Learned estimates of DFT results.

When Fe2Rb3Br9 (space group P-3m1, No. 164) is calculated with ML-r²SCAN+U+rVV10, the hole mass is 1.5 m0.

We ran ML-r2SCAN on RhZnBa2O6 (space group I4/m, No. 87) and found that its hole mass is 3 m0.

We ran ML-r²SCAN+rVV10 on Zn2BaP2 (space group P-3m1, No. 164) and found that its hole mass is 0.4 m0.

We ran ML-r²SCAN+rVV10 on ZnNpCs2Te3Se4 (space group P3m1, No. 156) and found that its hole mass is 1.5 m0.

We ran ML-r²SCAN+U on Ni2Co3Sr3F17 (space group Cm, No. 8) and found that its hole mass is 36 m0.

When YBa26O26N (space group Fm-3m, No. 225) is calculated with ML-r2SCAN, the hole mass is 1.8 m0.

When PtCs2F4Br2 (space group P21/c, No. 14) is calculated with ML-r²SCAN+rVV10, the hole mass is 7 m0.

When Mg2Si2Ag4Te3Se3S2 (space group P-1) is calculated with ML-r²SCAN+rVV10, the hole mass is 0.9 m0.

When Ni2TiO4 (space group C2/c) is calculated with ML-r²SCAN+U, the hole mass is 2.9 m0.

When SSe2 (space group P21, No. 4) is calculated with ML-r²SCAN+rVV10, the hole mass is 1.1 m0.

When KLi2LaSb2 (space group P-3m1) is calculated with ML-r²SCAN+rVV10, the hole mass is 0.4 m0.

When WZrAgO6 (space group C2/c, No. 15) is calculated with ML-r2SCAN, the hole mass is 1.8 m0.

We ran ML-r2SCAN on PdCuPbF6 (space group P42nm, No. 102) and found that its hole mass is 5 m0.

When BeZnSiSnAs4 (space group I-42m, No. 121) is calculated with ML-r²SCAN+rVV10, the hole mass is 0.3 m0.

When K2TeSe2 (space group Cmc21, No. 36) is calculated with ML-r²SCAN+rVV10, the hole mass is 1.1 m0.

When Al2GaP3 (space group I-4m2) is calculated with ML-r²SCAN+rVV10, the hole mass is 0.6 m0.

When Ag6In2SbAs3S12 (space group C2/m, No. 12) is calculated with ML-r2SCAN, the hole mass is 0.7 m0.

We ran ML-r2SCAN on TcAgO4 (space group I-43m, No. 217) and found that its hole mass is 6 m0.

When V3GaZn2O8 (space group R-3, No. 148) is calculated with ML-r²SCAN+U, the hole mass is 9 m0.

We ran ML-r²SCAN+U on TlMnBaF7 (space group P21/c, No. 14) and found that its hole mass is 17 m0.

We ran ML-r²SCAN+U on Li2CuNi4F13 (space group P-1) and found that its hole mass is 11 m0.

When TmBO3 (space group Ama2, No. 40) is calculated with ML-r2SCAN, the hole mass is 2.0 m0.

When Sc3BiGe6Te12 (space group P-1, No. 2) is calculated with ML-r2SCAN, the hole mass is 0.4 m0.

We ran ML-r2SCAN on Ba2TiO9P2 (space group Cc, No. 9) and found that its hole mass is 7 m0.